Estimated by a model fitted to DFT

| formula | symmetry | system | theory | remark | result |
|---|---|---|---|---|---|
| diamond-cubic Ge | Fd-3m | Fe_i-H_i complex | estimated HSE06 | - | binding energy for all-neutral constituents 1.45 eV |
| monoclinic ZrO2 | P21/c | Ag on the Zr sublattice immediately neighbouring one Cu atom in place of a host Zr atom | ML-estimated HSE06 | shallow levels aren't counted | -5/-6 ionization level above the VBM 3.7 eV |
| diamond cubic Si | Fd-3m | As_Si-Be_Si pair | ML-estimated HSE06 | - | pair binding energy (As_Si(+1) + Be_Si(-2) → As_Si–Be_Si(-1)) 1.12 eV |
| rock-salt TaC | - | F on C moving with a neighbouring V_C | estimated r2SCAN | - | migration barrier 2.87 eV |
| α-Al2O3 | - | La on Al's site next to interstitial Cl | ML-HSE06 | - | binding energy (positive if they attract) (La_Al(+1) + Cl_i(+1) → La_Al–Cl_i(+2)) 0.51 eV |
| SiC | P63mc | K_Si-V_Si pair [+1], 4H | ML-r2SCAN | - | long-range migration barrier 4.38 eV |
| β-Ga2O3 | - | Lu-on-Ga substitution paired with C at a site normally held by O at nearest-neighbour distance | estimated HSE06 | - | binding energy with pair and constituents neutral -0.68 eV |
| monoclinic HfO2 | P21/c | complex of an In atom occupying a Hf site and Nb substituting for Hf | estimated HSE06 | - | complex binding energy for total charge +1 0.12 eV |